ML estimates for known or invented materials.

When the orthorhombic PrMg$_5$Hg$_2$ (011) surface [Immm] is calculated with ML-DFT (r2SCAN), the WF is 3.2 eV.
We ran ML-DFT (r2SCAN) on the (110) surface of Zr4Co4Si7 [I4/mmm] and found that its WF is 4.3 eV.
We ran ML-DFT (r2SCAN) on the (0001) surface of IrSbTe4 [P-3m1] and found that its WF is 4.8 eV.
When the orthorhombic Zr$_2$Sn (021) surface [Pnma] is calculated with ML-DFT (r2SCAN), the WF is 3.9 eV.
When the (32-1) surface of Y2Mg3Pt4 [P21/c] is calculated with ML-DFT (r2SCAN), the WF is 3.7 eV.
We ran ML-DFT (r2SCAN) on the monoclinic NiHfON (10$\bar{1}$) surface [P2$_1$/m] and found that its WF is 3.9 eV.
We ran ML-r2SCAN+rVV10 on the rhombohedral PtCrO$_2$ (0001) surface [R$\bar{3}$m] and found that its WF is 5.8 eV.
When the rhombohedral Si$_6$Am$_{12}$O (01$\bar{1}$1) surface [R$\bar{3}$m] is calculated with ML-DFT (r2SCAN), the WF is 2.9 eV.
When the (010) surface of Ti3BP [Cmcm] is calculated with ML-DFT (r2SCAN), the WF is 4.5 eV.
We ran ML-DFT (r2SCAN) on the tetragonal Rh$_6$GaGe (112) surface [P4/mmm] and found that its WF is 4.8 eV.
When the (0001) surface of Li2PtAl2 [P-3m1] is calculated with ML-DFT (r2SCAN), the WF is 2.6 eV.
We ran ML-DFT (r2SCAN) on the cubic YZrTc$_2$ (311) surface [Fm$\bar{3}$m] and found that its WF is 3.2 eV.
We ran ML-DFT (r2SCAN) on the (11-20) surface of LaMg2RuH8 [P-3m1] and found that its WF is 2.9 eV.
We ran ML-DFT (r2SCAN) on the orthorhombic Y$_6$CrGe (103) surface [Pmmn] and found that its WF is 3.2 eV.
When the tetragonal Lu$_2$NbCr$_3$ (110) surface [I4/mmm] is calculated with ML-DFT (r2SCAN), the WF is 3.7 eV.
We ran ML-r2SCAN+rVV10 on the monoclinic Sc$_3$AsS$_3$ (100) surface [P2$_1$/m] and found that its WF is 5.0 eV.
We ran ML-DFT (r2SCAN) on the orthorhombic Y$_5$Fe$_2$Se$_2$ (011) surface [Cmcm] and found that its WF is 3.0 eV.
We ran ML-r2SCAN+rVV10 on the monoclinic Pt$_3$Ag$_2$ (111) surface [Cm] and found that its WF is 5.1 eV.
When the hexagonal Hf$_5$Si$_3$N (11$\bar{2}$0) surface [P6$_3$/mcm] is calculated with ML-DFT (r2SCAN), the WF is 4.3 eV.
When the orthorhombic Sc$_3$InO$_2$ (001) surface [Pmmn] is calculated with ML-DFT (r2SCAN), the WF is 3.5 eV.
When the orthorhombic La$_5$ScZn$_6$ (011) surface [Immm] is calculated with ML-DFT (r2SCAN), the WF is 3.0 eV.
When the hexagonal Sc$_3$HfZrCN$_4$ (11$\bar{2}$0) surface [P6$_3$mc] is calculated with ML-DFT (r2SCAN), the WF is 3.0 eV.
We ran ML-r2SCAN+rVV10 on the (10-10) surface of Rb12Au6O [R-3] and found that its WF is 2.1 eV.
We ran ML-DFT (r2SCAN) on the (111) surface of Ni2Pt3Zn [P4/mmm] and found that its WF is 4.8 eV.